Estimates, from a fitted model

For each compound: ML-estimated atomic volume [Å³/atom]; ML-estimated hardness [gigapascals]; ML-estimated Debye temperature [kelvins]; ML-estimated polycrystalline Young's modulus [GPa]
P$\bar{1}$ NaS$_{0.97}$Sb$_{0.03}$O$_{5}$H$_{2}$ 10.91 1.55 360 37
NaBH$_{6}$C$_{2}$ 9.38 1.64 390 24
Cl2 H3 N6 (C2/c) 13.30 0.71 230 13
MnAl3Si5Ag3O17 11.57 9.7 530 150
K2 Mg1 O6 Se2 15.03 2.24 350 65
Nb2O4.95S0.05 14.14 7.1 450 160
Cr4 S3 14.57 4.39 400 130
Cu5 Pt5 Si2 13.45 6.1 280 180
As2 C6 Ni2 O9 16.43 3.69 250 28
Ga5 Sr3 26.4 3.27 270 68
Ag2 P2 Si1 18.11 3.44 260 90
Sr$_{0.3}$Yb$_{0.7}$Ga$_{2}$ 21.4 3.87 250 90
HfTlI5 40.5 0.75 99 18
Ag2 I6 Te1 36.8 0.81 110 19
C2 Eu2 N3 16.66 4.79 270 65
H2 N4 Na4 Se6 Zn1 20.4 1.31 210 25
B1 O6 Pb1 Si1 Sm1 12.46 7.2 400 130
O21 P6 Y4 13.40 6.2 490 100
Se4 Ta2 V1 19.34 4.36 250 120
Ge1 O4 Ti1 (I4$_{1}$/a) 9.76 11.3 620 230
B5 Ca3 O15 Pr3 11.79 7.1 490 130
Co1 F4 Tl1 14.43 2.40 240 57
CaPIn 25.2 3.32 290 74
Y$_{0.99}$Ti$_{0.01}$ 33.1 0.413 240 62
Au1 H5 O8 S2 (P2$_{1}$2$_{1}$2$_{1}$) 11.19 1.65 240 24
Li2 Ni1 O14 Pb3 S3 12.87 2.43 320 66
Al1 H1 O4 Zn2 11.55 5.4 430 90
barium hexafluoropalladate 14.28 2.22 260 55
GaSb$_{0.1}$As$_{0.9}$ 23.2 6.3 330 110
BrClKO4Tc 21.0 1.12 170 19
La1 Na5 O12 Sn4 13.23 5.8 430 130
Ga3 Li1 N6 Sr4 14.95 8.1 410 140